Estimates, from a fitted model

Columns: ML-estimated CTE [10⁻⁶/K]; ML-estimated room-temperature thermal conductivity [W/(m K)]
KY(MoO<sub>4</sub>)<sub>2</sub>: 14.3, 3.06
Ho<sub>4</sub>Sn<sub>3</sub>O<sub>12</sub>: 8.6, 2.64
Lu2Pt2O7: 6.9, 6.1
VFe<sub>1.1</sub>Sb<sub>0.99</sub>Ge<sub>0.01</sub> (space group F-43m): 10.6, 11.9
In<sub>0.8</sub>Ga<sub>0.2</sub>Sb: 5.8, 5.8
Al0.03Sn0.97O2: 4.1, 62
CN<sub>0.9</sub>O<sub>0.1</sub>: 18.6, 22.8
Hf<sub>2</sub>Pt: 8.8, 12.5
MgAg<sub>0.95</sub>Sb<sub>0.9</sub>As<sub>0.1</sub>: 20.5, 1.91
K<sub>4</sub>Ni<sub>23</sub>: 15.0, 39.2
MgTeO<sub>4</sub>: 6.7, 18.1
Zr<sub>3</sub>SnO<sub>8</sub>: 6.2, 5.1
ZrFeSb: 10.8, 9.2
Na<sub>0.98</sub>Fe<sub>0.82</sub>Co<sub>0.18</sub>O<sub>2</sub>: 10.8, 5.2
CsBaI3: 39.4, 0.56
Hf<sub>2.9</sub>Er<sub>0.1</sub>Ge: 8.3, 5.7